Machine-learning estimates, not calculations

formula  symmetry  case  method  result
monoclinic HfO2  -  Si on Hf's site next to Si on O's site  ML-predicted HSE06  defect-pair binding energy for Si_Hf(0) + Si_O(-2) → Si_Hf–Si_O(-2) 2.19 eV
monoclinic Ga2O3  -  I substituting for O in the first coordination shell of O at an interstitial site  surrogate HSE06  binding energy in the neutral charge state 1.63 eV
wurtzite AlN  -  substitutional Mo on the Al site next to one Mo atom in place of a host Al atom  estimated HSE06  binding energy of the 0 complex 0.83 eV
diamond cubic Si  -  gallium in place of one silicon atom beside a B_Si substitution  ML-estimated HSE06  E_B (neutral) 0.2 eV
3C-SiC  F-43m  Al on the C site paired with Lu at a Si site  surrogate HSE06  complex binding energy, Al_C(+2) + Lu_Si(+1) → Al_C–Lu_Si(+3) 1.9 eV
α-quartz SiO2  -  Y on Si's site next to interstitial K  surrogate HSE06  binding energy of the pair in charge state -2 -0.03 eV
alpha-Al2O3  R-3c  first-neighbour pair formed by O at an interstitial site and Nb at a site normally held by Al  ML-estimated HSE06  binding energy in the neutral charge state 3.54 eV
diamond  -  Mg_C-O_i complex  ML-estimated HSE06  binding energy of the pair in charge state +1 3.89 eV
h-BN  P63/mmc  In_B-H_i pair  surrogate HSE06  energy released by the reaction In_B(0) + H_i(-1) → In_B–H_i(-1) 1.12 eV
monoclinic ZrO2  -  1NN complex of the Cd_Zr substitutional defect with a vacancy on the O sublattice  surrogate HSE06  reaction energy gain for Cd_Zr(0) + v_O(+2) → Cd_Zr–v_O(+2) 1.01 eV